Formula	Space group	Functional	Result
Fr2KGaCl6	Fm-3m	ML-r²SCAN and r²SCAN+rVV10	electronic permittivity 2.78
Lu(TeO3)F	P21/m	ML-hybrid DFT (HSE06)	electronic permittivity 3.08
CsCd2Sr2Ca2H5S4	I4/mmm	ML-DFT (r2SCAN)	electronic permittivity by r2SCAN 4.39
Al2ScF9	R3	ML-hybrid DFT (HSE06)	electronic permittivity 1.88
La6SeO12	R-3	ML-DFT (r2SCAN)	electronic permittivity 4.26
Ca7Mn2GaP7	P-1	ML-r²SCAN and PBEsol+U	electronic permittivity 9.7
NiMnSc2O6	P21/c	ML-r²SCAN+U and PBEsol+U	electronic permittivity 7.14
La7PrSc7InO24	P-1	ML-DFT (r2SCAN)	electronic permittivity by r2SCAN 4.59
rubidium monoxide	Fm-3m	ML-HSE06, on the structure from r²SCAN+rVV10	electronic permittivity in HSE06 3.02
Li7TaO6	R3	ML-hybrid DFT (HSE06)	electronic permittivity 3.11
Ra2Sr16Ca3Hf3S2O25	C2/m	ML-DFT (r2SCAN)	electronic permittivity by r2SCAN 3.68
NaLi6MgCl9	P42nm	ML-hybrid DFT (HSE06)	electronic permittivity 2.71